Approximate values from a learned model for possibly hypothetical materials (not simulated directly).

At the ML-r²SCAN level, a crystalline Cr₃Al electrode on amorphous ZrO₂ (remark: a learned potential made the glass; this method failed a lab check) shows an effective work function of 3.94 eV.
According to an ML model of a dielectric-dependent hybrid with spin–orbit coupling, β-Al₀.₂₅In₀.₂₅Ga₁.₅O₃/β-Ga₁.₅In₀.₅O₃, pseudomorphic on β-Ga₂O₃(010) (remark: this method failed a lab check) has an electron barrier from the first layer into the second of -0.49 eV.